At the ML-r2SCAN meta-GGA level, Lu1 Ni12 Si7 Tm14 (I4mm, tetragonal) shows a plasma frequency of 2.0 eV.
According to ML-r2SCAN meta-GGA, Ba3InGa2 (Cmcm) has a room-temperature resistivity of 144 micro-ohm cm.
At the ML-r2SCAN meta-GGA level, a largely disordered Ir3Sr/a-ZrO2 stack (remark: a learned potential made the glass; this method failed a lab check) shows an effective gate work function φ_m,eff of 3.9 eV.
At the ML-r²SCAN+rVV10 level, the (0001) face of Bi1 S3 Sn1 (R-3, rhombohedral) shows an ionization energy of 5.8 eV.
According to ML-r²SCAN and r²SCAN+rVV10, O5 Sn1 Sr3 (I4/mcm, tetragonal) has a low-frequency dielectric constant of 19.
According to ML-r²SCAN+rVV10 with HSE06 band edges, shcherbinaite-structured vanadium pentoxide (001) covered by titanium(0001) has a barrier height Φ_Bn of 0.4 eV.
At the ML-r²SCAN+rVV10 level, amorphous La34Si34H32 (ρ = 2.308 g/cm³) (remark: a learned potential made the glass) shows an E_form of -0.5 eV per atom.
At the ML-r2SCAN meta-GGA level, the (015) surface of SrLa4N5 (Immm) shows a work function φ of 3.0 eV.
According to ML-r²SCAN+rVV10, a neutral S vacancy in Mg16PS15 (Fmm2) (S-rich) has a defect formation enthalpy ΔH_f of 4.2 eV.
At the ML-r²SCAN+rVV10 level, amorphous As32Se34Te25S9 (remark: a learned potential made the glass) shows a gravimetric density of 4.7 g/cc.
According to ML-r²SCAN+rVV10 with HSE06 band edges, a K dopant on a Cs site in Bi7 Cs16 Mg3 Sb3 (P2_1, monoclinic) (remark: further charges may be stable) has an acceptor ionization energy (0/-) of 1.0 eV.
According to ML-r²SCAN+rVV10 with HSE06 band edges, the titanium ditelluride (0001)/cubic zinc sulfide (110) contact (remark: this method failed a lab check) has a barrier height Φ_Bn of 1.7 eV.
At the ML-r2SCAN meta-GGA level, a crystalline Ta3NbN4/a-HfO2 stack (remark: a learned potential made the glass) shows an unrelaxed W_sep of 1.4 J m-2.
According to ML-r²SCAN with HSE06's shift, amorphous Sn27In16As28S29 (remark: a learned potential made the glass; this method failed a lab check) has a predicted optical band gap (Tauc) of 0.5 eV.
At the ML-r2SCAN meta-GGA level, Be2 K2 O6 Zr1 (Pm, monoclinic) shows a conduction-band effective mass of 1.6 mₑ.
According to ML-r²SCAN+rVV10, the (11-20) face of beryllium telluride (BeTe) (P6_3mc, hexagonal) has an ionization energy of 5.6 eV.
According to ML-r2SCAN meta-GGA, amorphous In39Te41Se20 (remark: a learned potential made the glass) has a static dielectric constant ε_0 of 19.
According to ML-r²SCAN with HSE06 band edges, RhSn2 on InAlAs2(001) (remark: this method failed a lab check) has a barrier height Φ_Bn of 0.6 eV.
At the ML-r²SCAN+rVV10 with HSE06 band edges level, the cubic tantalum nitride (100)/copper zinc germanium sulfide (001) contact (remark: this method failed a lab check) shows a barrier height Φ_Bn of 0.5 eV.
At the ML-r2SCAN meta-GGA level, the gallium/indium phosphide (100) contact shows an interfacial energy of 0.4 J m-2.
At the ML-r²SCANh level, Ac1 S3 Sb1 (P2_1/c, monoclinic) (remark: without LO-TO splitting) shows a maximum zone-center phonon frequency (no LO-TO splitting) of 367 cm^-1.
According to ML-r²SCAN+rVV10, amorphous (In2O3)0.52(SnO2)0.425(Al2O3)0.055 (remark: a learned potential made the glass) has an E_form of -1.9 eV per atom.
At the ML-r²SCAN+rVV10 with HSE06 band edges level, Fd-3m LaRh2(110) on Pnma Ca2GeO4(101) (remark: this method failed a lab check) shows a barrier height Φ_Bn of 0.7 eV.
According to ML-r²SCAN+rVV10, a film of NbRu(111) on calcium oxide (100) (remark: this method failed a lab check) has a work of separation of 1.7 J m-2.